1. non-crystalline Bi-La-Si-O-N (cation ratio Bi:La:Si = 62:30:8, N/(N+O) = 0.13): ML-r2SCAN+rVV10 (remark: a learned potential made the glass) Young's modulus 51.2 GPa
2. non-crystalline Ti-O-N (N/(N+O) = 0.47): ML-r2SCAN+rVV10 (remark: a learned potential made the glass) Young's modulus 160 GPa
3. a-Fe–Al–Sb (79 at.% Fe, 12 at.% Al and 9 at.% Sb): ML-r2SCAN+rVV10 (remark: a learned potential made the glass) Young's modulus 125 GPa
4. non-crystalline Ge–As–Te–Se (23 at.% Ge, 37 at.% As, 15 at.% Te and 25 at.% Se): ML-r2SCAN+rVV10 (remark: a learned potential made the glass) Young's modulus 23.8 GPa